Estimated by a model fitted to DFT

According to surrogate HSE06 hybrid DFT, Fe at the Ga position next to Lu at the Ga position in zinc-blende gallium arsenide (remark: shallow levels aren't counted) has a (0/−) thermodynamic transition level above the valence band edge of 0.51 eV.

According to ML-estimated HSE06 hybrid DFT, a substitutional Ge atom next to a substitutional I atom in diamond cubic silicon in Fd-3m, No. 227 (remark: shallow levels aren't counted) has a (+/0) thermodynamic transition level above the valence band edge of 1.01 eV.

At the estimated HSE06 hybrid DFT level, Lu on Hf's site next to Mo on Hf's site in monoclinic HfO2 in P21/c (remark: shallow levels aren't counted) shows a (−/2−) thermodynamic transition level above the valence band edge of 4.83 eV.

At the ML-predicted HSE06 hybrid DFT level, Na at the Ga position next to O at the N position in wurtzite gallium nitride in P6_3mc, No. 186 (remark: shallow levels aren't counted) shows a (0/−) thermodynamic transition level above the valence band edge of 0.69 eV.

According to ML-HSE06 hybrid DFT, C on O's site next to a vacancy of Al in rhombohedral LaAlO3 in R-3c (remark: shallow levels aren't counted) has a (5+/3+) thermodynamic transition level above the valence band edge of 1.04 eV.

At the ML-estimated HSE06 hybrid DFT level, Be at the Hf position next to an interstitial Fe atom in monoclinic HfZrO4 (HZO) in Pc, No. 7 (long-range-ordered alloy) (remark: shallow levels aren't counted) shows a (0/−) thermodynamic transition level above the valence band edge of 3.17 eV.

According to ML-estimated HSE06 hybrid DFT, As on Ge's site next to Hf on Ge's site in alpha-quartz GeO2 in P3121 (remark: shallow levels aren't counted) has a (+/−) thermodynamic transition level above the valence band edge of 4.23 eV.

At the estimated HSE06 hybrid DFT level, Li at the Sn position next to N at the O position in tetragonal tin monoxide (remark: shallow levels aren't counted) shows a (0/−) thermodynamic transition level above the valence band edge of 0.35 eV.

According to estimated HSE06 hybrid DFT, S at the O position next to Ti at the Sc position in cubic scandium oxide (remark: shallow levels aren't counted) has a (0/−) thermodynamic transition level above the valence band edge of 4.85 eV.

At the ML-HSE06 hybrid DFT level, B at the In position next to Hf at the In position in monoclinic InGaZnO4 (IGZO) in P2/m, No. 10 (long-range-ordered alloy) (remark: shallow levels aren't counted) shows a (2+/+) thermodynamic transition level above the valence band edge of 0.11 eV.

At the surrogate HSE06 hybrid DFT level, Ti on Mo's site next to W on Mo's site in 2H-MoS2 in P63/mmc (remark: shallow levels aren't counted) shows a (−/2−) thermodynamic transition level above the valence band edge of 0.66 eV.

According to ML-HSE06 hybrid DFT, Se at the C position next to an interstitial F atom in 4H-silicon carbide (remark: shallow levels aren't counted) has a (+/0) thermodynamic transition level above the valence band edge of 2.86 eV.

At the ML-predicted HSE06 hybrid DFT level, Ag at the B position next to Sc at the B position in hexagonal boron nitride (remark: shallow levels aren't counted) shows a (+/0) thermodynamic transition level above the valence band edge of 0.57 eV.

According to ML-estimated HSE06 hybrid DFT, P on Y's site next to interstitial H in cubic Y2O3 in Ia-3 (remark: shallow levels aren't counted) has a (−/3−) thermodynamic transition level above the valence band edge of 4.93 eV.

At the surrogate HSE06 hybrid DFT level, C at the O position next to Na at the Si position in alpha-quartz silica (remark: shallow levels aren't counted) shows a (3−/5−) thermodynamic transition level above the valence band edge of 7.26 eV.

At the ML-predicted HSE06 hybrid DFT level, Cd on Zr's site next to Ge on Zr's site in monoclinic ZrO2 in P21/c (remark: shallow levels aren't counted) shows a (−/2−) thermodynamic transition level above the valence band edge of 1.33 eV.

At the ML-estimated HSE06 hybrid DFT level, Ga on Ti's site next to W on Ti's site in rutile TiO2 in P42/mnm (remark: shallow levels aren't counted) shows a (2+/+) thermodynamic transition level above the valence band edge of 0.21 eV.

According to ML-predicted HSE06 hybrid DFT, S on O's site next to interstitial O in β-Ga2O3 in C2/m (remark: shallow levels aren't counted) has a (2+/0) thermodynamic transition level above the valence band edge of 2.34 eV.

According to ML-estimated HSE06 hybrid DFT, Cl at the O position next to Ta at the La position in hexagonal lanthanum oxide in P-3m1, No. 164 (remark: shallow levels aren't counted) has a (0/−) thermodynamic transition level above the valence band edge of 4.84 eV.

According to ML-HSE06 hybrid DFT, N at the O position next to Zn at the Be position in wurtzite beryllium oxide (remark: shallow levels aren't counted) has a (0/−) thermodynamic transition level above the valence band edge of 3.11 eV.

According to ML-predicted HSE06 hybrid DFT, Ge on Al's site next to W on Al's site in zinc-blende AlAs in F-43m (remark: shallow levels aren't counted) has a (3+/2+) thermodynamic transition level above the valence band edge of 0.26 eV.

At the ML-estimated HSE06 hybrid DFT level, a substitutional Br atom next to a substitutional Sb atom in diamond-cubic germanium (remark: shallow levels aren't counted) shows a (+/0) thermodynamic transition level above the valence band edge of 0.57 eV.

At the estimated HSE06 hybrid DFT level, P at the Cu position next to Si at the Cu position in cuprite (cuprous oxide) (remark: shallow levels aren't counted) shows a (2+/+) thermodynamic transition level above the valence band edge of 0.41 eV.

According to ML-HSE06 hybrid DFT, Hf at the Si position next to Sn at the Si position in β-silicon nitride (remark: shallow levels aren't counted) has a (0/2−) thermodynamic transition level above the valence band edge of 3.99 eV.

At the surrogate HSE06 hybrid DFT level, Ba at the Al position next to Sn at the Al position in α-alumina (remark: shallow levels aren't counted) shows a (0/2−) thermodynamic transition level above the valence band edge of 6.16 eV.

According to surrogate HSE06 hybrid DFT, antisite O on the Sr sublattice next to Re at the Sr position in tetragonal strontium titanate in I4/mcm, No. 140 (remark: shallow levels aren't counted) has a (2+/+) thermodynamic transition level above the valence band edge of 2.3 eV.

According to surrogate HSE06 hybrid DFT, Al on W's site next to Sn on W's site in 2H-WS2 in P63/mmc (remark: shallow levels aren't counted) has a (2−/3−) thermodynamic transition level above the valence band edge of 0.92 eV.

At the ML-estimated HSE06 hybrid DFT level, Re at the Zn position next to an interstitial N atom in zinc-blende ZnSe (remark: shallow levels aren't counted) shows a (2+/+) thermodynamic transition level above the valence band edge of 0 eV.

At the estimated HSE06 hybrid DFT level, As at the N position next to Te at the N position in 2H-aluminum nitride (remark: shallow levels aren't counted) shows a (3+/2+) thermodynamic transition level above the valence band edge of 0.66 eV.

At the ML-HSE06 hybrid DFT level, Si at the O position next to an O monovacancy in cubic indium oxide (remark: shallow levels aren't counted) shows a (2+/+) thermodynamic transition level above the valence band edge of 1.75 eV.

According to estimated HSE06 hybrid DFT, Fe at the Ga position next to Ti at the In position in CuAu-I ordered InGaAs2 in P-4m2, No. 115 (long-range-ordered alloy) (remark: shallow levels aren't counted) has a (+/0) thermodynamic transition level above the valence band edge of 0.1 eV.

At the estimated HSE06 hybrid DFT level, As at the O position next to S at the O position in periclase (magnesium oxide) (remark: shallow levels aren't counted) shows a (2+/+) thermodynamic transition level above the valence band edge of 1.44 eV.